Output of a DFT surrogate for known or invented materials (not first-principles results).

With ML-r2SCAN, we obtain for rhombohedral La6CIn5 (R-3m) an absorptive part of the interband relative permittivity at 1 eV of 36.
Calculations on orthorhombic ScPtAl4 (Cmcm) with ML-r2SCAN yield an absorptive part of the interband relative permittivity at 1 eV of 37.
Calculations on Ir2CuB (P63/mmc) with ML-r2SCAN yield an absorptive part of the interband relative permittivity at 1 eV of 32.
With ML-r2SCAN+rVV10, we obtain for tetragonal La4YSb5 (I4/m) an absorptive part of the interband relative permittivity at 1 eV of 11.
Calculations on monoclinic Dy2Zn6Sn2Pt2Rh (Pm) with ML-r2SCAN yield an absorptive part of the interband relative permittivity at 1 eV of 32.
Calculations on LaMgRhV2 (P4/nmm) with ML-r2SCAN yield an absorptive part of the interband relative permittivity at 1 eV of 39.
Calculations on orthorhombic Ca5Au2Ge2 (Cmce) with ML-r2SCAN yield an absorptive part of the interband relative permittivity at 1 eV of 22.
Calculations on tetragonal YZn2GeN (P4/mmm) with ML-r2SCAN yield an absorptive part of the interband relative permittivity at 1 eV of 15.
Calculations on orthorhombic Rh5Ga6 (Immm) with ML-r2SCAN yield an absorptive part of the interband relative permittivity at 1 eV of 27.
Calculations on monoclinic Ba6NiO2 (C2/m) with ML-r2SCAN+rVV10 yield an absorptive part of the interband relative permittivity at 1 eV of 14.
With ML-r2SCAN, we obtain for orthorhombic Sr7Zn13Ir6Au3 (Pmm2) an absorptive part of the interband relative permittivity at 1 eV of 31.
With ML-r2SCAN, we obtain for rhombohedral BaRh2Au9 (R3) an absorptive part of the interband relative permittivity at 1 eV of 38.
Calculations on orthorhombic La3Ir2Zn9 (Immm) with ML-r2SCAN yield an absorptive part of the interband relative permittivity at 1 eV of 44.
Calculations on tetragonal Ni8Rh (P4mm) with ML-r2SCAN yield an absorptive part of the interband relative permittivity at 1 eV of 40.
Calculations on orthorhombic Ca2Au2Pb (Immm) with ML-r2SCAN yield an absorptive part of the interband relative permittivity at 1 eV of 32.
Calculations on hexagonal Sr5Al5Ga (P-6m2) with ML-r2SCAN yield an absorptive part of the interband relative permittivity at 1 eV of 30.